YHf₅ZnSn (Pmm2, #25); ML-r²SCAN; energy of formation: -0.21 eV per atom
NaLi2LaBi2 (P-3m1); ML-r²SCAN; electronic permittivity by r2SCAN: 13.6
AuVO₄ (P4/n, #85), (001)-oriented surface; ML-r²SCAN; ionization potential: 7.83 eV
YScIn2Te6 (Pca21), Te vacancy, in the growth that favours it most; ML-r²SCAN+rVV10 with HSE06 band edges (remark: further charges may be stable); formation energy with Fermi level in mid gap: 1.46 eV
FeB-type ZrGe(001) on monoclinic ZrS₃(001); ML-r²SCAN+rVV10 with HSE06 band edges (remark: this method failed a lab check); electron barrier: 0.19 eV
YAsO₃ (P2₁/c, #14); ML-HSE06; electronic permittivity: 3.85
Re(0001)/Ga₂O₃(100) (β-gallia structure); ML-r²SCAN+rVV10 (remark: this method failed a lab check); work of separation: 1.11 J/m²
La4Zn2Al (R-3m); ML-r²SCAN; estimated band gap: 0.00 eV
Pr2Co2SnC (Immm); ML-r²SCAN; plasma frequency: 2.09 eV
ThMg₂Ni₉ (R3̄m, #166), (0001)-oriented surface; ML-r²SCAN; work function: 3.66 eV
In₅BiP₃As (R3m, #160); ML-r²SCAN+rVV10; bulk modulus: 59 GPa
Si₀.₉₃₇₅Sn₀.₀₆₂₅/Ge, pseudomorphic on Si₀.₁₅₆₂₅Ge₀.₈₄₃₇₅(001); ML-HSE06 + spin-orbit coupling (remark: this method failed a lab check); electron barrier from the first layer into the second: 0.61 eV